Surrogate-model predictions

wurtzite ZnO, C on O's site next to Sc on Zn's site by ML-predicted HSE06 (remark: shallow levels aren't counted) → +3/+2 thermodynamic level (from VBM) 0.28 eV
c-silicon, Bi substitutional adjacent to vanadium in an interstitial position by estimated DFT-HSE06 (remark: shallow levels aren't counted) → trap depth Ec − Et (+1/0) 0.33 eV
alpha-Al2O3 in R-3c, Al at a site normally held by O and the V_O defect side by side by estimated HSE06 → binding energy for E_F pinned at the conduction band's bottom 1.59 eV
monoclinic ZrO2, Zn on Zr's site next to interstitial Na by surrogate HSE06 (remark: shallow levels aren't counted) → 0/-1 charge-state transition energy above the VBM 1 eV